Rough figures, taken from calculations and perturbed at random.

The value we adopt for the approximate DFT (r2SCAN) bulk-to-interface segregation energy ΔE_seg (In₀.₅Ga₀.₅P bulk reference) of arsenic occupying the phosphorus site at the boundary between the In₀.₅Al₀.₅P layer and the underlying In₀.₅Ga₀.₅P(001) (0.78 x 10^14 cm^-2) is about -0.1 eV.
This section concerns a vertical In2Se3-tet/PtSTe heterostructure of monolayers, whose conduction band offset of In₂Se₃-tet with respect to PtSTe in approximate r2SCAN+rVV10 with HSE06 band edges is about -0.3 eV.
For Sb migration by the interstitial mechanism in In2O3 (Ia-3, bixbyite, charge +5) (remark: In r2SCAN a form with the displaced host atom further from the guest, or the host further rearranged, lies up to 1.4 eV below the lowest compact form), we find the approximate hybrid DFT (HSE06) energy barrier for three-dimensional migration to be about 1.97 eV.
Q: What is the approximate r2SCAN+rVV10 with HSE06 band edges valence band offset of In₂Se₃-oct with respect to BiTeCl for a vertical BiTeCl/In2Se3-oct heterostructure of monolayers (remark: this method failed a lab check: barrier for holes)? A: 0.43 eV.
[approximate hybrid DFT (HSE06)] The metastable charge-state transition level (-/0) under the CBM for interstitial O next to interstitial O in β-Ga2O3 (C2/m) is about 1.14 eV.
Based on approximate hybrid DFT (HSE06), the partitioning energy (bulk Ge minus bulk Si) for F_i at the Ge/Si(110) heterointerface (1.59 x 10^14 cm^-2) is estimated at about 0.09 eV.
Approximate hybrid DFT (HSE06) | the aluminum–gold complex (Al_{Si}–Au_{Si}) in Si | complex binding energy (positive means attraction) for neutral defects | about 1.5 eV
The free energy of solute segregation to grain boundaries obtained with approximate DFT (r2SCAN) for Co alloyed with O (T = 750 K) is -1.04 eV.
If approximate hybrid DFT (HSE06) is used for the vacancy–hydrogen complex (V_{O}–Hᵢ) in MgO (remark: the atom fills the vacancy; at or just beyond a band edge in HSE06), the resulting charge-state transition level (-/+) referenced to the VBM is about 6.19 eV.
For an YOF(0001) (R3̄m)/GeTe(111) (Fm3̄m) junction, the approximate r2SCAN+rVV10 with HSE06 band edges valence band offset of YOF with respect to GeTe is about -3.55 eV.
Approximate DFT (r2SCAN) predicts the upper bound on the 3D migration barrier for Pᵢ diffusion in GeO₂ (No. 152, α-quartz, q=+5) to be about 2.99 eV.
With approximate DFT (r2SCAN), the barrier to migration in the [1 0 0] direction for Zr migration by the interstitial mechanism in HfO2 (P21/c, monoclinic, charge +4) is about 2.83 eV.
For reference, the approximate hybrid DFT (HSE06) metastable charge-state transition level (2-/-) under the CBM for Ta on Hf's site in HfO2 (Pca21) is about 0.61 eV.
The approximate hybrid DFT (HSE06) data give the energy barrier for three-dimensional migration for Fe migration by the interstitial mechanism in TiO2 (I41/amd, anatase, charge +3, unpaired electrons: 5) as about 0.92 eV.
Next is vacancy-mediated indium diffusion on the aluminum sublattice in Al, where approximate DFT (r2SCAN) puts the impurity-vacancy binding energy (positive for attraction) at about 0.32 eV.
With exchange and correlation described by approximate DFT (r2SCAN), the substitutional impurity energy on the nitrogen site in the sixth atomic plane of GaN, referenced to the principal interface site for carbon occupying the nitrogen site at the boundary between the AlN layer and the underlying GaN(0001) (2.85 x 10^14 cm^-2) is about 0.00 eV.
Approximate hybrid DFT (HSE06) puts the complex binding energy (positive means attraction) for neutral defects for Ge on In's site next to Si on In's site in bixbyite In2O3 (Ia-3) at about -0.12 eV.
The approximate hybrid DFT (HSE06) migration energy for two-dimensional diffusion in the (0 0 1) plane for Asᵢ diffusion in GaN (q=+3) is about 1.1 eV.
